Rough figures, taken from calculations and perturbed at random.

System: V_Ni-mediated Al_Ni diffusion in nickel; functional: approximate r²SCAN; diffusion activation energy: 2.73 eV.
At the approximate r²SCAN level, the diffusion activation energy for Mn migration by the vacancy mechanism in Ta (Im-3m, bcc, on Ta's site, paired with a vacancy of Ta) is about 3.7 eV.
In the case of In migration by the vacancy mechanism in Al (Fm-3m, fcc, on Al's site, paired with a vacancy of Al), the diffusion activation energy from approximate r²SCAN is about 1.11 eV.
We report the approximate r²SCAN diffusion activation energy for Ag migration by the vacancy mechanism in Au (Fm-3m, fcc, on Au's site, paired with a vacancy of Au) as 0.86 eV.
Our approximate r²SCAN estimate of the diffusion activation energy for V_Ta-mediated Zr_Ta diffusion in bcc tantalum (No. 229) is about 3.13 eV.
The short answer is that the approximate r²SCAN diffusion activation energy for Mg migration by the vacancy mechanism in Nb (Im-3m, bcc, on Nb's site, paired with a vacancy of Nb) is 3.02 eV.
Approximate r²SCAN predicts the diffusion activation energy for Nb migration by the vacancy mechanism in Ag (Fm-3m, fcc, on Ag's site, paired with a vacancy of Ag) to be about 1.88 eV.
Note on V_Rh-mediated Pd_Rh diffusion in rhodium: diffusion activation energy with approximate r²SCAN is 3.9 eV.
System: V_Cu-mediated In_Cu diffusion in copper; functional: approximate r²SCAN; diffusion activation energy: 1.52 eV.
For V_Ti-mediated Mn_Ti diffusion in hcp titanium (No. 194), the diffusion activation energy at the approximate r²SCAN level of theory is about 2.76 eV.
When V_W-mediated Re_W diffusion in tungsten (remark: The final single points moved r2SCAN's barrier by +0.27 eV, so it depends on the k-points, or on which electronic state a run finds) is treated with approximate r²SCAN, the diffusion activation energy is 5.0 eV.
In approximate r²SCAN, the diffusion activation energy associated with Si migration by the vacancy mechanism in W (Im-3m, bcc, on W's site, paired with a vacancy of W) is about 5.38 eV.
